# Properties predicted by machine learning for real and hypothetical materials (not first-principles results)

Be2MgSe3 (Cc) by ML-r2SCAN+rVV10 => vibrational free energy at 50 K 50.7 meV/atom
Sr18Ta2H6Ru3O41 (P-1) by ML-DFT-r2SCAN => vibrational free energy at 50 K 76.9 meV/atom